Co$_{2}$Si/AlGaN$_{2}$(0001) interface | ML-r2SCAN with HSE06 band edges (remark: this method failed a lab check) | electron barrier 1.80 eV